Q: What does ML-r2SCAN with hybrid band edges give for Sr0.6La0.4O0.87N0.22 in contact with 4H-SiC (remark: a learned potential made the glass; this method failed a lab check)?
A: The Ec(Sr0.6La0.4O0.87N0.22) - Ec(4H-SiC) is -0.72 eV.

Q: What does ML-r2SCAN with hybrid band edges give for amorphous Ga0.8Sn0.2O1.6 on Ge (remark: a learned potential made the glass; this method failed a lab check)?
A: The Ec(Ga0.8Sn0.2O1.6) - Ec(Ge) is -0.06 eV.